Q: What does ML-DFT (r2SCAN) give for Y2Rh2In3 intermetallic in C2/m, No. 12?
A: The R(450 nm) is 47.7 %.